Machine-learning estimates, not calculations

P63/mmc Be(0001) on P42/mnm V8N(100) was studied in ML-r²SCAN+rVV10, where its work of separation equals 4.57 J/m². Within ML-r²SCAN+rVV10, CeO2 (111) with a Ni (111) overlayer (remark: this method failed a lab check: a work of adhesion's change between two substrates) is found to have a work of separation of 1.87 J/m².